crystal & symmetry & functional & predicted energy band gap [eV] \\
\hline
MnFeGa2 & I4/mmm, no. 139 & ML-r²SCAN & 0.00 \\
NaWO2(PO4) & P21/c, no. 14 & ML-r²SCAN & 3.83 \\
Sc4CoAu & P4/mmm, no. 123 & ML-r²SCAN & 0.00 \\
Na3WO4 & P2/c, no. 13 & ML-r2SCAN+U & 1.73 \\